Estimates, from a fitted model

For each compound: ML-estimated fundamental band gap [eV]; ML-estimated bulk modulus [GPa]; ML-estimated volume per atom [Å³/atom]
KRb₂TeBr₅F₈ is 2.76, 13, 23.7
BaFe₂O₀.₀₂S₂.₂₄Se₀.₅₉ is 0.28, 42, 22.7
Lu₃FeSO₉ is 2.59, 140, 12.30
Cu₂BaSiS₄ is 3.16, 70, 20.9
MgGa2GeS6 is 3.29, 41, 21.9
SrAg2SnSe4 is 1.23, 37, 26.5
indium oxide In₇O₁₀ is 2.92, 180, 12.90
BaZn1.8Cd0.2P2 is 0.81, 59, 21.9
europium zinc copper phosphide EuZn₁.₉₄Cu₀.₀₆P₂ is 1.24, 66, 20.3
indium yttrium oxide In₁.₉₄Y₀.₀₆O₃ is 3.56, 180, 12.86
In₂FeS₃.₇Se₀.₃ is 1.36, 54, 22.3
Sr₃SiBi₆O₁₄ is 3.25, 61, 16.06
Ba1.014Sr0.75H2.529I is 3.09, 27, 22.8
Li-Mg-Cd-Bi compound LiMg₀.₈Cd₀.₂Bi is 0.27, 36, 25.6